| Compound | Symmetry | Functional | Shear modulus [GPa] |
|---|---|---|---|
| BaCa₂Ga₄ | Immm | ML-DFT-r2SCAN | 24.0 |